These calculated values have been blurred a little, so none is exact

- beta-gallia, H_i-Cl_O complex: approximate DFT-HSE06 complex binding energy (> 0 is attractive) for Fermi level at the host's own trapped hole's level -0.75 eV
- monoclinic hafnium dioxide (space group P21/c), N_i-N_i complex: approximate DFT-HSE06 (-/0) defect level above the top of the valence band 3.4 eV